Values estimated by a neural network (not calculations):

Formula, Space group, System, Functional, Remark, Result
Ge12Te7S7, P-1, "(02-1) surface, from the bulk band edges", ML-HSE06, -, ionization energy 5.15 eV
triclinic Sr2GdY4NbO11, "P1, No. 1", -, ML-r2SCAN, -, mean electron mass 4.4 m_e
BeO (10-10) on an Ag2ZnSnS4 (110) substrate, -, -, ML-r²SCAN+rVV10 with HSE06 band edges, -, valence offset (film less substrate) -2.72 eV
monolayer MoS2 on NiSi2(111), -, -, ML-r²SCAN+rVV10, -, unrelaxed work of separation 0.37 J/m²
triclinic Ag16Cu8P8PoS31, "P1, No. 1", -, ML-HSE06, -, predicted band gap 1.91 eV
Sr3Ti2O7 (001) on a NiO (100) substrate, -, -, ML-r²SCAN+rVV10 with HSE06 band edges, -, valence offset (film less substrate) -0.73 eV
SiO2 (100) [I-42d] on a Sb2S3 (100) substrate, -, -, ML-r²SCAN+rVV10 with HSE06 band edges, -, valence offset (film less substrate) -3.51 eV
Pt3Sn(111) on VN(001) (rock salt structure), -, -, ML-r²SCAN+rVV10, this method failed a lab check, work of separation 1.83 J/m²
amorphous Ni37Fe55Ga8, -, -, ML-r2SCAN, a learned potential made the glass; the modulus is about 15% above a fully relaxed glass's, Young's modulus 135 GPa
tetragonal La6AuO, "I4/mmm, No. 139", -, ML-r2SCAN, -, predicted band gap 0.00 eV
orthorhombic Zr3P, "Pnma, No. 62", -, ML-LDA, -, shear modulus 67 GPa
trigonal InGaSeTe, "P-3m1, No. 164", (0001) slab, ML-RPBE, -, adsorption energy of C by RPBE 4.80 eV
orthorhombic Na2Fe3Ge5, "Ibam, No. 72", -, ML-r2SCAN, -, shear modulus 35.4 GPa
triclinic Ba3Sr4Mg2Bi4Sb2, "P1, No. 1", -, ML-r²SCAN+rVV10, -, predicted band gap 1.03 eV
ZnSe (001) covered by ErAs, -, -, ML-r2SCAN, -, interface energy -0.25 J/m²
orthorhombic CsNa2As, "Pmmn, No. 59", temperature: 300, ML-r²SCAN+rVV10, -, mean lattice thermal conductivity with one isotope of each element at 300 K by the Boltzmann equation in r2SCAN 0.90 W/(m K)
rhombohedral Cu9Au5, "R-3m, No. 166", -, "ML-r²SCAN, from the Fermi surface", -, mean plasma frequency 7.26 eV
Si-Ta-O glass (cation ratio Si:Ta = 63:37), -, -, ML-r2SCAN, a learned potential made the glass, formation energy -2.93 eV/atom
Mn3Ta on amorphous ZrO2 with 7 O/nm² between them, -, -, ML-r2SCAN, a learned potential made the glass, unrelaxed work of separation 2.89 J/m²
Fm-3m RbH(100) on P4mm BaTiO3(110), -, -, ML-r²SCAN+rVV10 with HSE06 band edges, -, valence offset (film less substrate) 1.71 eV
amorphous Sn64Ge23Ga13 oxide, -, -, ML-r²SCAN+rVV10, a learned potential made the glass, density 5.95 g/cm³
ScCu on BAs(110), -, -, ML-r2SCAN, -, interface energy -0.87 J/m²
triclinic C6H7N5O4S, "P-1, No. 2", "antisite N on the H sublattice, in the growth that favours it most", ML-r²SCAN with HSE06 band edges, further charges may be stable, formation energy with Fermi level in mid gap 0.75 eV
tetragonal ScW2Al4, "I4/mmm, No. 139", -, ML-r²SCAN+rVV10, -, shear modulus 102 GPa
monoclinic KLaNiO3, "C2/m, No. 12", -, ML-r2SCAN, -, static permittivity 14.6
ZnSe0.75S0.25/Ga0.75In0.25P interface on a (001) GaAs substrate, -, -, ML-HSE06 + spin-orbit coupling, this method failed a lab check, electron barrier from the first layer into the second 0.12 eV
Hg2CdBeS4, Cm, "neutral Cd vacancy, Cd-rich", ML-r2SCAN, -, defect formation energy 3.26 eV
Ru with Sn in solid solution (550 K), -, -, ML-r2SCAN, -, free energy of segregation to grain boundaries -0.70 eV
tetragonal Cs4CoTiO6, "I41/amd, No. 141", -, ML-r²SCAN+U, without LO-TO splitting, top optical phonon 806 cm-1
cubic Fr2PbCl6, "Fm-3m, No. 225", -, ML-HSE06, -, predicted band gap 2.47 eV
monoclinic Fr2SiB4O9, "C2, No. 5", (100) slab, ML-r2SCAN, -, surface energy 0.46 J/m2
SnSe (100) [Pnma] on a Si (100) substrate, -, -, ML-r²SCAN+rVV10 with HSE06 band edges, -, valence offset (film less substrate) -0.14 eV